Learned estimates of DFT results for known or invented materials:

| formula | space group | case | functional | remark | result |
|---|---|---|---|---|---|
| Ga4Sc3UO12 (gallium scandium uranium oxide) | I-42m | - | ML-r²SCAN | - | ΔEf -2.92 eV atom⁻¹ |
| Nd-Be-Fe-Co compound Nd2Be2Fe2Co13 | R-3m | (0001) surface plane | ML-RPBE | - | RPBE adsorption energy of CH3 0.46 eV |
| a-Si19.2Hf12.2P1.7O66.9 | - | - | ML-r²SCAN | a learned potential made the glass | total dielectric constant (electronic + ionic) 7.15 |
| a-Nb14.8Ge14.2Ti1.9O69.1 | - | - | ML-r2SCAN+rVV10 | a learned potential made the glass | formation energy -2.38 eV atom⁻¹ |
| SrTi12Tl5B2C10 | Cmmm | - | ML-r²SCAN | without LO-TO splitting | highest Γ-point phonon frequency 909 cm-1 |
| 2L-PbO | - | - | ML-r2SCAN+rVV10 | this method failed a lab check | reversible work of separation per unit interface area 0.352 J m⁻² |
| amorphous boron-tellurium-selenium-sulfur (6 at.% B, 55 at.% Te, 7 at.% Se and 32 at.% S) | - | - | an ML model of a learned potential | - | volumetric mass density 4.66 g/cm³ |
| MgSiO3 | R-3 | Mg vacancy migration, ion charge: 2, path: the easiest | ML-HSE06 on a learned potential's paths | - | migration energy ΔEm 1.17 eV |
| Dy3Al5Ni4S5 (dysprosium aluminum nickel sulfide) | I-42d | - | ML-r²SCAN | without LO-TO splitting | highest Γ-point phonon frequency 451 cm-1 |
| V9Se8 (vanadium selenide) | P1 | - | ML-r²SCAN | - | ΔEf -0.90 eV atom⁻¹ |
| Ta2Co on a CdZnTe2 (110) substrate | - | - | ML-r2SCAN with HSE06 band edges | this method failed a lab check | ΦBn 0.42 eV |
| In0.5625Ga0.4375As/Hg0.25Cd0.25Mg0.5S0.4375Se0.5625 on AlP0.3125Sb0.6875(110) | - | - | ML-HSE06+SOC | this method failed a lab check | hole barrier from In0.5625Ga0.4375As into Hg0.25Cd0.25Mg0.5S0.4375Se0.5625 1.24 eV |